ML estimates for known or invented materials (not first-principles results):

Cu8Ge7Ru13 (P4/nmm), neutral copper vacancy, Cu-rich limit / ML-r2SCAN / defect formation energy 0.5 eV
Al4BaLu2O13Tm2 (P1) / ML-r2SCAN / bulk modulus B 188 GPa
defect chalcopyrite ZnAl2Te4(100) on an orthorhombic Ta3N5(001) substrate / ML-r2SCAN+rVV10 with HSE06 band edges / valence band offset of ZnAl2Te4 with respect to Ta3N5 -0.9 eV
BCsS2 (R-3c), for T = 300 K / ML-r2SCAN+rVV10 / lattice thermal conductivity κl in the absence of isotopic disorder 0.5 W/(m·K)
InSb (C2/m), (60-1) surface / ML-RPBE / E_vac − EF 4.1 eV
FeVO4 (P2/c), V vacancy / ML-r2SCAN with HSE06 band edges (remark: further charges may be stable) / acceptor level (0/-) above Ev 1.3 eV
As2HoPS3 (R3) / ML-r2SCAN / mh* 1.6 m_0
AlAs4GeMgTl(112) surface (I-4) / ML-r2SCAN / H2O adsorption energy using the regularized-restored SCAN (r²SCAN) functional -1.1 eV
Ba3MnGe2S8 (C2) / ML-r2SCAN / r2SCAN-calculated ε_inf 5.1
fergusonite GdNbO4(010) on a rhombohedral Al2O3(01-12) substrate, fit 2 / ML-r2SCAN+rVV10 with HSE06 band edges (remark: 4f levels left out) / valence band offset of GdNbO4 with respect to Al2O3 -0.7 eV
Ni3B/InP(110) stack / ML-r2SCAN with HSE06 band edges (remark: this method failed a lab check) / electron Schottky barrier 0.3 eV
Al4MgSb5 (I-4), Sb–Al antisite pair, charge: 0 / ML-r2SCAN / total energy change on exchanging the positions of two nearby atoms 1.5 eV
Be2GaIr12Ta9 (P4/mmm) / ML-r2SCAN / plasma frequency 5.8 eV
Pm-3m Cu3Au(111) on Fm-3m Cu(110), fit 4 / ML-r2SCAN+rVV10 (remark: this method failed a lab check) / work of separation per unit area 3.2 J m⁻²
Np2O2S (P-3m1) / ML-r2SCAN / r2SCAN-calculated ε_inf 7.2
CaRbSb(112) surface (P4/nmm), from the bulk band edges / ML-HSE06 / ionization energy 3.6 eV